| Formula | Method | Remark | avg. CN of cations |
|---|---|---|---|
| melt-quenched amorphous bismuth tungsten oxide (Bi0.5W0.5O2.25) | ML-r2SCAN+rVV10 | a learned potential made the glass | 5.5 |
| amorphous Sb90Zn10 oxide | ML-r2SCAN+rVV10 | a learned potential made the glass | 5.2 |
| melt-quenched amorphous (Hf0.48Zr0.27Si0.25)O2 | ML-r2SCAN+rVV10 | a learned potential made the glass | 5.7 |
| amorphous Al40Ti33Hf27 oxide | ML-r2SCAN+rVV10 | a learned potential made the glass | 5.5 |
| melt-quenched amorphous tin zinc tungsten oxide (Sn0.66Zn0.24W0.1O1.86) | ML-r2SCAN+rVV10 | a learned potential made the glass | 5.5 |
| melt-quenched amorphous niobium tantalum silicon oxide (Nb0.54Ta0.36Si0.1O2.45) | ML-r2SCAN+rVV10 | a learned potential made the glass | 5.4 |
| amorphous Zn71Sn20Ga9 oxide | ML-r2SCAN+rVV10 | a learned potential made the glass | 4.6 |
| amorphous Ta oxynitride with 25% N | ML-r2SCAN+rVV10 | a learned potential made the glass | 5.5 |
| melt-quenched amorphous Si-Al-O (cation ratio Si:Al = 81:19) | ML-r2SCAN+rVV10 | a learned potential made the glass | 4.0 |
| melt-quenched amorphous zinc bismuth oxide (Zn0.52Bi0.48O1.24) | ML-r2SCAN+rVV10 | a learned potential made the glass | 4.4 |
| melt-quenched amorphous aluminum hafnium lanthanum oxide (Al0.41Hf0.4La0.19O1.7) | ML-r2SCAN+rVV10 | a learned potential made the glass | 5.7 |
| melt-quenched amorphous (Ga0.55Y0.45)2O3 | ML-r2SCAN+rVV10 | a learned potential made the glass | 5.3 |
| melt-quenched amorphous niobium yttrium titanium oxide (Nb0.47Y0.35Ti0.18O2.06) | ML-r2SCAN+rVV10 | a learned potential made the glass | 6.2 |
| melt-quenched amorphous (Hf0.49Zr0.28Si0.23)O2 | ML-r2SCAN+rVV10 | a learned potential made the glass | 5.8 |
| melt-quenched amorphous zirconium silicon niobium oxide (Zr0.5Si0.33Nb0.17O2.085) | ML-r2SCAN+rVV10 | a learned potential made the glass | 5.4 |
| a-Y₀.₆₇Hf₀.₃₃OxNy (N/(N+O) = 0.26) | ML-r2SCAN+rVV10 | a learned potential made the glass | 5.9 |
| a-ZrO2-La2O3-BaO-Al2O3 (24.1 mol% La2O3, 13.9 mol% BaO and 2.5 mol% Al2O3, balance ZrO2) | ML-r2SCAN+rVV10 | a learned potential made the glass | 6.5 |
| amorphous Si56La44 oxide | ML-r2SCAN+rVV10 | a learned potential made the glass | 5.5 |
| amorphous Si42B32Al26 oxide | ML-r2SCAN+rVV10 | a learned potential made the glass | 3.7 |
| amorphous Ti71W23Mo6 oxide | ML-r2SCAN+rVV10 | a learned potential made the glass | 5.4 |
| melt-quenched amorphous (Al0.57La0.43)2O3 | ML-r2SCAN+rVV10 | a learned potential made the glass | 5.4 |
| amorphous Se73Na22B5 oxide | ML-r2SCAN+rVV10 | a learned potential made the glass | 4.4 |
| amorphous W65Si35 oxide | ML-r2SCAN+rVV10 | a learned potential made the glass | 4.7 |
| melt-quenched amorphous silicon tantalum oxide (Si0.69Ta0.31O2.155) | ML-r2SCAN+rVV10 | a learned potential made the glass | 4.4 |
| melt-quenched amorphous Hf26Si11.2O39.6N23.2 | ML-r2SCAN+rVV10 | a learned potential made the glass | 5.4 |
| amorphous Sn70In23Si7 oxide | ML-r2SCAN+rVV10 | a learned potential made the glass | 5.7 |
| melt-quenched amorphous Zr29.7La6.9Sr1.5O43.3N18.6 | ML-r2SCAN+rVV10 | a learned potential made the glass | 6.1 |
| melt-quenched amorphous bismuth lanthanum niobium oxide (Bi0.67La0.17Nb0.16O1.66) | ML-r2SCAN+rVV10 | a learned potential made the glass | 5.5 |
| amorphous Ge54Al23Y13Ti10 oxide | ML-r2SCAN+rVV10 | a learned potential made the glass | 4.8 |
| amorphous Sn40In36Ge24 oxide | ML-r2SCAN+rVV10 | a learned potential made the glass | 5.5 |
| melt-quenched amorphous hafnium indium scandium oxide (Hf0.71In0.16Sc0.13O1.855) | ML-r2SCAN+rVV10 | a learned potential made the glass | 6.2 |
| melt-quenched amorphous tin indium germanium oxide (Sn0.57In0.31Ge0.12O1.845) | ML-r2SCAN+rVV10 | a learned potential made the glass | 5.7 |